Machine-learning estimates, not calculations

## ZrSiO4 (I41/amd), Ga on Zr's site next to interstitial Si
ML-HSE06 results
reaction energy gain for Ga_Zr(-1) + Si_i(0) → Ga_Zr–Si_i(-1): 2.26 eV

## bulk 2H-WS2, Ga occupying one W site directly beside Se substituting for S
ML-predicted HSE06 results
remark: shallow levels aren't counted
ε(-2/-3) above the valence band maximum: 1.11 eV

## m-ZrO2, complex of the In_Zr substitutional defect and a single H interstitial at nearest-neighbour separation
ML-estimated HSE06 results
energy gain upon In_Zr(0) + H_i(+1) → In_Zr–H_i(+1): 0.25 eV

## bixbyite In2O3 (Ia-3), P on In's site next to interstitial vanadium (V, which isn't a vacancy)
ML-estimated hybrid DFT (HSE06) results
remark: shallow levels aren't counted
transition level (+5/+3) below Ec: 1.21 eV

## monoclinic HfO2, substitutional Be on the Hf sublattice next to Ta substituting for Hf
surrogate HSE06 results
binding energy associated with Be_Hf(+1) + Ta_Hf(+1) → Be_Hf–Ta_Hf(+2): 0.11 eV

## beta-Ga2O3, Nb occupying one Ga site adjacent to the Al_Ga substitutional defect
ML-HSE06 results
reaction energy gain for Al_Ga(0) + Nb_Ga(0) → Al_Ga–Nb_Ga(0): 0.01 eV

## θ-Al2O3 (C2/m), Na on Al's site next to W on Al's site
estimated HSE06 results
charge-conserving binding energy for Na_Al(-2) + W_Al(0) → Na_Al–W_Al(-2): 0.17 eV

## ZB GaAs, Be interstitial as a nearest neighbour of one C atom in place of a host Ga atom
ML-predicted HSE06 results
remark: shallow levels aren't counted
energy of the +3/+1 transition above the valence band top: 0.17 eV

## wurtzite GaN, complex of iodine on the nitrogen site and silicon on the nitrogen site
ML-HSE06 results
complex binding energy, I_N(0) + Si_N(-1) → I_N–Si_N(-1): 0.52 eV

## rhombohedral LaAlO3, single La vacancy paired with substitutional Fe on the La site at nearest-neighbour distance
surrogate HSE06 results
binding energy (positive if they attract) (Fermi level at mid-gap): 0.24 eV

## Si2N2O (Cmc21), Li_i defect with the N-on-Si substitution as its nearest neighbour
ML-HSE06 results
association energy for N_Si(0) + Li_i(+1) → N_Si–Li_i(+1): 0.82 eV

## bixbyite Sc2O3, P-on-O substitution and substitutional Re on the Sc site side by side
ML-HSE06 results
remark: shallow levels aren't counted
depth of the -1/-2 level below the CBM: 0.4 eV

## zinc-blende CdTe (F-43m), C_Te substitutional defect immediately neighbouring C substituting for Cd
estimated HSE06 results
remark: shallow levels aren't counted
E(+2/0) − E_VBM: 0.09 eV

## wurtzite AlN, Sb on the Al site next to a missing N atom
ML-predicted HSE06 results
remark: shallow levels aren't counted
ε(+3/+2) − E_V: 2.18 eV

## BN (F-43m), Cu(i) in the 0 charge state, zinc-blende
surrogate r2SCAN results
migration enthalpy: 0.59 eV

## α-quartz GeO2, extra Fe atom between lattice sites and Al on the Ge sublattice side by side
ML-HSE06 results
remark: shallow levels aren't counted
+2/+1 ionization level above the VBM: 0.09 eV